A fitted model's guesses for possibly hypothetical materials (not calculations)

CaCu$_2$Al$_2$ (space group I4/mmm), Cu–Al exchange defect, charge: 0 by ML-r2SCAN => energy to exchange two nearby atoms 0.43 eV
CaMnSe$_2$ (space group Pc) by ML-r2SCAN => electronic permittivity by r2SCAN 5.32